{"compound": "NbC(100)/1L WSe2", "method": "ML-r2SCAN+rVV10 with HSE06 band edges", "remark": "this method failed a lab check", "n-type SBH [eV]": 0.35}
{"compound": "amorphous SiO2–Ca3Ti interface", "method": "ML-DFT (r2SCAN)", "remark": "a learned potential made the glass", "work of adhesion Wad for rigid separation [J m-2]": 3.22}
{"compound": "S2Si", "space_group": "P2_1/c, no. 14", "system": "P at the S position (PS)", "method": "ML-r2SCAN with HSE06 band edges", "remark": "further charges may be stable", "charge-state transition level (0/+1) referenced to the VBM [eV]": 1.01}
{"compound": "I6Na2RbSc", "space_group": "R3, no. 146", "method": "ML-r2SCAN+rVV10", "bulk modulus [GPa]": 14.0}